Values estimated by a neural network

Cu3IrCa2 (#166) by ML-r2SCAN → plasma energy 3.88 eV
RhCo2Y6 (#12) by ML-r2SCAN → incompressibility 53 GPa
PtAs2 (Pa-3), S on As's site, in the growth that favours it most by ML-r2SCAN with HSE06 band edges (remark: further charges may be stable) → formation energy with the Fermi level at midgap 0.14 eV
In0.5Ga0.5P/Al0.9375Ga0.0625As on GaAs(110) by ML-HSE06 + spin-orbit coupling (remark: this method failed a lab check) → CBO (Al0.9375Ga0.0625As − In0.5Ga0.5P) -0.02 eV
Eu2SrO7C (#2) by ML-HSE06 → estimated E_g 1.88 eV
Mn24SbAsS6O21 (#2) by ML-r2SCAN+rVV10 → effective hole mass 4.4 mₑ
Zn13Sr (#226) by ML-r2SCAN → plasma energy 3.66 eV
cubic TiRu(100) on top of orthorhombic V2MoO8(010) by ML-r2SCAN+rVV10 with HSE06 band edges (remark: this method failed a lab check) → electron injection barrier -0.24 eV
SnCaO3 (#148), C_{O} center by ML-HSE06 (remark: further charges may be stable) → ε(0/-) − E_v 3.66 eV
TiLaOSe2 (#12) by ML-r2SCAN → CBM effective mass 1.91 mₑ
Zn0.625Cd0.375S/In0.1875Al0.8125As0.5625P0.4375 on In0.1875Al0.8125P(001) by ML-HSE06 + spin-orbit coupling (remark: this method failed a lab check) → VBO (Zn0.625Cd0.375S − In0.1875Al0.8125As0.5625P0.4375) -1.05 eV
MnRbH3 (#194) by ML-r2SCAN → effective hole mass 4.3 mₑ
Sc6Ta3C6S2Cl (P-3m1) by ML-r2SCAN → rigidity modulus 120 GPa
Au48Sn4Ga3Mg3 (#3) by ML-r2SCAN → estimated E_g 0.00 eV
glassy bismuth zirconium titanium oxide (Bi0.47Zr0.39Ti0.14O1.765) by ML-r2SCAN+rVV10 (remark: a learned potential made the glass) → formation energy -2.60 eV atom⁻¹
ML PtSe2 in contact with As(0001) by ML-r2SCAN+rVV10 with HSE06 band edges (remark: this method failed a lab check) → electron injection barrier 0.42 eV